Within ML-r2SCAN, amorphous Sr43Si29Al28 oxide (remark: a learned potential made the glass) is found to have an energy of formation of -3.19 eV per atom.
a-Ge14Si7As48Se9S22 was studied in ML-r2SCAN+D3 (remark: a learned potential made the glass), where its energy of formation equals -0.08 eV per atom.
amorphous Si74La23Al3 oxynitride with 31% N was studied in ML-r2SCAN (remark: a learned potential made the glass), where its energy of formation equals -2.48 eV per atom.
Within ML-r2SCAN, a-Si0.48Y0.4La0.12O0.944N0.531 (remark: a learned potential made the glass) is found to have an energy of formation of -2.68 eV per atom.
Within ML-r2SCAN, amorphous 30.7La2O3·45.8TiO2·23.5SiO2 (remark: a learned potential made the glass) is found to have an energy of formation of -3.36 eV per atom.
Within ML-r2SCAN+D3, a-Ge11As18Sb9Te53Se9 (remark: a learned potential made the glass) is found to have an energy of formation of 0.05 eV per atom.
amorphous 35.2Al2O3·24.8Ta2O5·40SiO2 was studied in ML-r2SCAN (remark: a learned potential made the glass), where its energy of formation equals -3.00 eV per atom.
Within ML-r2SCAN+D3, a-Si9Sb10S81 (remark: a learned potential made the glass) is found to have an energy of formation of -0.16 eV per atom.
amorphous Ti78Ta19Al3 oxide was studied in ML-r2SCAN (remark: a learned potential made the glass), where its energy of formation equals -2.70 eV per atom.
a-Si0.78Y0.22O0.945N0.63 was studied in ML-r2SCAN (remark: a learned potential made the glass), where its energy of formation equals -2.29 eV per atom.
amorphous Y38Si30La27Sr5 oxide was studied in ML-r2SCAN (remark: a learned potential made the glass), where its energy of formation equals -3.47 eV per atom.
a-Ga19Si4Se77 was studied in ML-r2SCAN+D3 (remark: a learned potential made the glass), where its energy of formation equals -0.26 eV per atom.
amorphous Sc45Si39Y16 oxynitride with 22% N was studied in ML-r2SCAN (remark: a learned potential made the glass), where its energy of formation equals -2.94 eV per atom.
amorphous Ga82Y18 oxide was studied in ML-r2SCAN (remark: a learned potential made the glass), where its energy of formation equals -2.49 eV per atom.
a-Ga5Si12Sb17Se66 was studied in ML-r2SCAN+D3 (remark: a learned potential made the glass), where its energy of formation equals -0.30 eV per atom.
Within ML-r2SCAN+D3, a-Ge20Sb15Se19S46 (remark: a learned potential made the glass) is found to have an energy of formation of -0.23 eV per atom.
Within ML-r2SCAN+D3, a-Ga13Si23Sb6Se58 (remark: a learned potential made the glass) is found to have an energy of formation of -0.37 eV per atom.
Within ML-r2SCAN, a-Si0.63Ta0.37O1.994N0.127 (remark: a learned potential made the glass) is found to have an energy of formation of -2.78 eV per atom.
Within ML-r2SCAN, amorphous 32.8La2O3·20.7Ta2O5·19Al2O3·27.6SiO2 (remark: a learned potential made the glass) is found to have an energy of formation of -3.33 eV per atom.
a-As9Te91 was studied in ML-r2SCAN+D3 (remark: a learned potential made the glass), where its energy of formation equals 0.12 eV per atom.
Within ML-r2SCAN+D3, a-Ga23Si6Sb16S55 (remark: a learned potential made the glass) is found to have an energy of formation of -0.50 eV per atom.
Within ML-r2SCAN+D3, a-Ge20Si23As23Te34 (remark: a learned potential made the glass) is found to have an energy of formation of 0.05 eV per atom.
Within ML-r2SCAN, a-Sc0.69Si0.26La0.05O1.289N0.227 (remark: a learned potential made the glass) is found to have an energy of formation of -3.14 eV per atom.
amorphous As65Te35 was studied in ML-r2SCAN+D3 (remark: a learned potential made the glass), where its energy of formation equals 0.12 eV per atom.